According to ML-DFT (r2SCAN), the (100) face of Y2GeS4 (No. 12) (from the bulk band edges) has an E_vac − E_VBM of 5.2 eV. At the ML-DFT (r2SCAN) level, BaLi3GeSe2S2 (C2/c) shows a shear modulus G of 19 GPa. According to ML-r2SCAN+rVV10, Ba11As4Se5 (No. 1) has a predicted electronic band gap of 1.3 eV. According to ML-DFT (r2SCAN), C6H6BrNO2 (No. 14) has a high-frequency dielectric constant ε∞ (r2SCAN) of 3.0. At the ML-DFT (r2SCAN) level, MgAu2GeS4 (No. 121) shows a predicted electronic band gap of 0.6 eV. At the ML-r2SCAN+rVV10 level, a L21 Co2FeAl(110)/kesterite Cu2ZnSnS4(001) junction, fit 2 (remark: this method failed a lab check) shows a work of interfacial separation of 2.0 J/m^2. According to ML-r2SCAN+rVV10, LiMg6GaTe8 (F-43m) has an effective mass of holes of 1.0 m_e. According to ML-r2SCAN+rVV10, Rb2ZnP2Se6 (P-1) has a K0 of 17 GPa. At the ML-HSE06 + SOC level, InP/AlAs0.3125P0.6875 on GaAs(001) (remark: this method failed a lab check) shows a conduction band discontinuity ΔEc (positive if higher in AlAs0.3125P0.6875) of 0.0 eV. According to ML-r2SCAN with HSE06 band edges, a boron substitutional on silicon in SiS2 (No. 14) (optimal growth conditions for forming the defect) (remark: further charges may be stable) has a defect formation enthalpy with the Fermi energy at midgap of 0.6 eV. According to ML-DFT-PBEsol, HfThNiAsN2 (No. 8) has a K0 of 147 GPa. According to ML-hybrid DFT (HSE06), a selenium substitutional on antimony in GaSb (No. 216) (remark: further charges may be stable) has an ε(+/0) − Ev of 0.8 eV. According to ML-DFT (r2SCAN), a-Si29Te28Ge24S19 (remark: a learned potential made the glass) has a DC dielectric constant of 14. At the ML-hybrid DFT (HSE06) level, the (21-1) face of Ba2ScPO6 (No. 14) (from the bulk band edges) shows an E_vac − E_VBM of 6.5 eV. According to ML-HSE06 on a learned potential's paths, V_Si migration in MoSi2 (No. 180) (path: the easiest) has a migration barrier of 0.4 eV. According to ML-HSE06 + SOC, the MgSe/InAlAs (In fraction 0.5625) heterojunction, (110) orientation, at the in-plane lattice constant of InP (remark: this method failed a lab check) has a conduction band discontinuity ΔEc (positive if higher in In0.5625Al0.4375As) of -0.5 eV.